- monoclinic S6Sn3Sr (P21/m), for T = 300 K: ML-r2SCAN+rVV10 κ_lat without phonon-isotope scattering 1.4 W m⁻¹ K⁻¹
- rhombohedral Cd4GaIn7Se16 (R-3m), for T = 300 K: ML-r2SCAN+rVV10 κ_lat without phonon-isotope scattering 1.6 W m⁻¹ K⁻¹